However they are worded, all statements below give machine-learned estimates of the named method's results, not calculations or measurements. Some random noise has been added.

For the nearest-neighbour configuration of the Ge_Zn substitutional defect and one Na atom in place of a host Zn atom in crystalline InGaZnO4, with Ga and Zn ordered in rows, the neutral complex binding energy expected from surrogate HSE06 is 3.61 eV.
[surrogate HSE06] The pair binding energy (neutral charge states, negative if unbound) for a single Fe interstitial directly beside Co occupying one C site in diamond is 4.92 eV.
Here the neutral-pair binding energy (positive when the pair is more stable than its separate neutral parts) for a vacancy on the Ga sublattice next to Co occupying one Ga site in wurtzite GaN is given by surrogate HSE06 as about 1.4 eV.
Entry for the P-on-O substitution immediately neighbouring one Ba atom in place of a host Ge atom in quartz-type GeO2: surrogate HSE06 binding energy (neutral pair relative to its separate neutral parts, positive if bound) = 1.8 eV.
Based on surrogate HSE06, the binding energy (separated minus paired, all defects neutral) for an interstitial vanadium atom trapped at a vacancy on the O sublattice in litharge-type SnO is estimated at 0.0 eV.
With exchange and correlation described by surrogate HSE06, the neutral-pair binding energy for Na substituting for N in the first coordination shell of an interstitial Fe atom in Si2N2O is about 5.42 eV.
Q: What is the surrogate HSE06 pair binding energy (neutral charge states, negative if unbound) for the 1NN complex of a single Na interstitial with interstitial Ti in zinc-blende ZnTe? A: about 0.7 eV.
The entry for an interstitial W atom in the first coordination shell of an extra Sc atom between lattice sites in zinc-blende GaSb records the surrogate HSE06 neutral binding energy (referenced to the two isolated neutral defects, positive if pairing is favoured) as about 0.9 eV.
Applied to substitutional Ba on the Ga site with interstitial Al as its nearest neighbour in zinc-blende GaP, surrogate HSE06 gives the neutral-pair binding energy as about 2.8 eV.
Note that the surrogate HSE06 neutral binding energy (referenced to the two isolated neutral defects, positive if pairing is favoured) for a defect pair in ZnS (F-43m) with Ti at a site normally held by Zn next to the P_S substitutional defect is about 3.6 eV.
For reference, the surrogate HSE06 binding energy (cost of moving the two defects far apart, all species neutral) for zinc-blende InP with a vacant P site sitting right next to vanadium at a site normally held by In is 0.8 eV.
Property: neutral-pair binding energy; system: a single Ni interstitial adjacent to a single Pt atom replacing Mg in MgO; surrogate HSE06 value: 2.44 eV.
Within the surrogate HSE06 approximation, the association energy (energy released on pairing, with all species neutral) for Hf at an interstitial site immediately neighbouring Hf on the Cd sublattice in zinc-blende CdTe takes the value 0.6 eV.
This section concerns H at a site normally held by O directly beside the Ag-on-Zn substitution in ZnO (P63mc), whose neutral-pair binding energy (positive when the pair is more stable than its separate neutral parts) in surrogate HSE06 is 1.92 eV.
Modelling the first-neighbour pair formed by the Zn_i defect and the O_i defect in Sc2O3 with surrogate HSE06, one finds that the neutral complex binding energy is 4.3 eV.
The predicted neutral-state binding energy for the V_S defect in bulk 2H-MoS2 after capturing Ni at an interstitial site, using surrogate HSE06, is about 1.2 eV.
